| crystal | symmetry | case | functional | remark | result |
|---|---|---|---|---|---|
| Al0.5Ga0.5As/In0.625Al0.375P on GaAs(110) | - | - | ML-HSE06 with spin–orbit coupling | this method failed a lab check | conduction band lineup (In0.625Al0.375P measured from Al0.5Ga0.5As) -0.19 eV |
| Rb2BaI4 | Cmmm | - | ML-HSE | - | predicted band gap Eg 4.75 eV |
| I4/m Nb5Se4(110) on Fd-3m C(100) | - | - | ML-r2SCAN+rVV10 with HSE06 band edges | this method failed a lab check | n-type SBH 4.17 eV |
| rhombohedral ordered Ga0.25Al1.75O3 | R-3 | Co_{i} defect | an ML model of the study of a defect (r2SCAN, against HSE06's band edges) | further charges may be stable | E_f(defect) at EF = (EV + EC)/2 for the most favorable chemical potentials 4.71 eV |
| monoclinic Sc4ZrK2Cs2SiO12 | C2/m | - | ML-r2SCAN+rVV10 | - | valence-band hole effective mass 4.1 m_0 |
| single-layer Bi2Te3/Ga(010) | - | - | ML-r2SCAN+rVV10 | - | work per unit area to rigidly separate the interface 0.71 J/m2 |
| monoclinic V3P2O8 | C2/m | at 300 K | ML-r2SCAN+U | - | lattice thermal conductivity without isotope scattering 16.8 W/mK |
| monoclinic Al2PbO4 | P2_1 | temperature: 300 | ML-r²SCAN | - | direction-averaged phonon thermal conductivity of the isotopically pure crystal at 300 K from the Boltzmann transport equation with r2SCAN 2.02 W/mK |
| orthorhombic BiAg2SbS4 | Imma | - | ML-r²SCAN | - | E_f -0.25 eV per atom |
| monoclinic ZnLi2GeS4 | Pc | (010) face, from the bulk band edges | ML-HSE | - | ionisation energy 6.99 eV |
| InAs0.875Sb0.125/GaP heterojunction, pseudomorphic on GaSb(001) | - | - | ML-HSE06 with spin–orbit coupling | this method failed a lab check | valence band lineup (InAs0.875Sb0.125 measured from GaP) 0.02 eV |
| AgAl5Te8 | C2 | at 300 K | ML-r2SCAN+rVV10 | - | lattice thermal conductivity without isotope scattering 2.86 W/mK |